Estimates, from a fitted model

# ML-estimated electrical resistivity [μΩ cm]; ML-estimated compression modulus [gigapascals]; ML-estimated enthalpy of formation [eV/atom]
Ta0.17Cr0.83 is 25, 222, -0.01
HfC0.9186B0.0484 is 36, 242, -1.08
TmAl0.54Si1.46 is 35, 94, -0.62
Ce3Hf is 100, 30.0, -0.08
Mg0.99Sn0.01 is 6.4, 34.9, -0.02
C6Ni16Si7 is 66, 188, -0.26
AsCuLaO is 340, 96, -1.96
Fe0.2Co0.8Ru is 19, 241, 0.03
GdIr is 48, 115, -0.70
C3Co3Tb is 66, 183, -0.20
Al2CoOTa3 is 100, 227, -0.90
Ba2O9Os3 is 530, 132, -1.79
Cu9In4 is 6.6, 109, -0.04
B2LaY3 is 80, 59, -0.33
Lu3Si5Zn6 is 45, 87, -0.44
Al3CeNi is 53, 89, -0.60